According to ML-r²SCAN+rVV10, Al17.7Nb11.5Zn7.8O63 glass (remark: a learned potential made the glass) has a density of 4.21 g/cm³. According to ML-r²SCAN, the a-SiO2/a-HfO2 interface with Mo–W oxide interlayer (cation ratio 75:25) (remark: a learned potential made the glass; this method failed a lab check; the HfO2 is largely crystalline) has a threshold shift of -0.223 V. At the ML-r²SCAN+rVV10 level, Zr24.8Ti5.4La3.7O66 glass (remark: a learned potential made the glass) shows a density of 5.39 g/cm³. According to an ML model of a learned potential, Si–Ti–O–N glass (20.8 at.% Si, 16.3 at.% Ti, 40.3 at.% O and 22.6 at.% N) has a density of 3.30 g/cm³. At the ML-r²SCAN+U and HSE06 level, BeCdP4O12 (No. 15) shows an electronic permittivity of 2.50. According to ML-revTPSS, Cu3Cd2Si (No. 213) has a formation energy of -0.02 eV/atom. According to ML-r²SCAN+rVV10, MgSe2 (No. 205) has a shear modulus of 33.9 GPa. According to ML-r²SCAN, V2Co3Cu20F44 (No. 35) has a formation energy of -1.86 eV/atom. At the ML-r²SCAN+rVV10 level, La17.9Al11.1Hf6.1Si3.1O61.8 glass (remark: a learned potential made the glass) shows a formation energy of -3.57 eV/atom. According to ML-HSEsol, LuMgHgAuSe4 (No. 10) has an estimated band gap of 1.56 eV. According to ML-r²SCAN, a pair of Nd_Te and Te_Nd antisite defects in Nd3Te4 (No. 139) (charge: 0) has an energy to exchange two nearby atoms of 6.18 eV. At the ML-r²SCAN level, a (110) slab of Ni3Ir5 (No. 15) shows a surface energy of 2.64 J/m2. According to ML-r²SCAN+rVV10, Zr13.4Bi12.7Al11.2O62.7 glass (remark: a learned potential made the glass) has a density of 6.21 g/cm³. According to ML-r²SCAN+rVV10, HgCdTe2(112) [zincblende (110)] covered by ScS(100) (remark: this method failed a lab check) has a work of separation of 0.72 J/m². According to ML-r²SCAN, a (211) slab of AgCuMnGeSe4 (No. 82) has a surface energy of 0.42 J/m2. According to ML-r²SCAN, NiAl in contact with α-Ga2O3(11-20) has an interface energy of -2.47 J/m². According to ML-r²SCAN, quasi-harmonic to first order, Ta3TiCr4C4 (P-3m1) has a mean linear thermal expansion at 300 K by r2SCAN of 5.3 10⁻⁶/K. According to ML-r²SCAN, CaAl3Ni2Ge4 (No. 143) has a bulk modulus of 90 GPa. According to ML-r²SCAN+rVV10, the (11-20) surface of Zn5Te4S (P3m1) has an ionization potential of 5.47 eV. According to ML-r²SCAN, Pb3Ba on a ZrO2 substrate (remark: a learned potential made the glass; this method failed a lab check) has an effective work function of 3.62 eV. At the ML-r²SCAN level, Pd5AgSi (P4/mmm) shows a resistivity at 300 K of 6.9 μΩ cm. At the ML-r²SCAN+rVV10 level, Pr2Br5 (No. 5) shows a hole mass of 5.9 m_e. According to ML-r²SCAN, a (1-10) slab of Tb4Ti3O12 (No. 2) (remark: 4f levels left out) has an ionization potential of 6.33 eV. At the ML-r²SCAN with HSE06 band edges level, a Ta substitutional on Ti in hafnium titanate (No. 2) (remark: further charges may be stable) shows a transition level above valence band (+1/0) of 4.07 eV.